Estimates for ideal, clean interfaces

| crystal | method | remark | result |
|---|---|---|---|
| tantalum nitride (10-10) [P-62m]/trinickel diselenide (11-20) | ML-estimated r2SCAN+rVV10 | - | ideal work of separation (W_sep) 3.86 J/m² |
| Be(0001) on TiO2(101) (rutile structure) | ML-estimated r2SCAN+rVV10 | this method failed a lab check: a work of adhesion's change between two substrates | separation work 1.67 J/m² |
| titanium aluminum carbide 312 (0001)/Zr₅Al₃C(0001) | ML-estimated r2SCAN+rVV10 | - | ideal work of separation (W_sep) 3.66 J/m² |
| AlTi₄N₃(0001)/Ti₃O(0001) | ML-estimated r2SCAN+rVV10 | - | ideal work of separation (W_sep) 4.75 J/m² |
| indium sulfide (001)/strontium titanate (100) | ML-estimated r2SCAN+rVV10 | - | ideal work of separation (W_sep) 1.01 J/m² |
| Fm-3m Co2MnSi(211) on Cmcm CaAg(111) | ML-estimated r2SCAN+rVV10 | - | ideal work of separation (W_sep) 2.52 J/m² |
| tin(100)/Hf₃Al₃C₅(0001) | ML-estimated r2SCAN+rVV10 | - | ideal work of separation (W_sep) 2.2 J/m² |
| F-43m VFeSb(110) on Fdd2 Sr3As4(110) | ML-estimated r2SCAN+rVV10 | - | ideal work of separation (W_sep) 1.99 J/m² |
| terbium arsenide (100)/tantalum monoboride (010) | ML-estimated r2SCAN+rVV10 | - | ideal work of separation (W_sep) 2.71 J/m² |
| SrMg₂Sb₂(0001)/rhombohedral molybdenum disulfide (0001) | ML-estimated r2SCAN+rVV10 | - | ideal work of separation (W_sep) 0.39 J/m² |
| platinum(111)/Ga₃PO₇(11-20) | ML-estimated r2SCAN+rVV10 | this method failed a lab check: work of separation | ideal work of separation (W_sep) 1.87 J/m² |
| body-centered cubic tungsten(110)/holmium nitride (100) | ML-estimated r2SCAN+rVV10 | this method failed a lab check: work of separation | ideal work of separation (W_sep) 2.59 J/m² |
| Fm-3m Ag(111) on Fm-3m Co(100) | ML-estimated r2SCAN+rVV10 | - | ideal work of separation (W_sep) 2.88 J/m² |
| nickel monosilicide (001)/CsCuO(100) | ML-estimated r2SCAN+rVV10 | this method failed a lab check: work of separation | ideal work of separation (W_sep) 1.48 J/m² |
| Pm-3m KHgF3(110) on F-43m AlAs(110) | ML-estimated r2SCAN+rVV10 | - | ideal work of separation (W_sep) 2.04 J/m² |
| pentavanadium trisilicide (100)/Nb₅Se₄(100) | ML-estimated r2SCAN+rVV10 | - | ideal work of separation (W_sep) 1.86 J/m² |